formula	symmetry	method	ε2 at 1.25 eV excluding the intraband (Drude) term
BaAgAl₂	R-3m, #166	ML-r²SCAN	13.2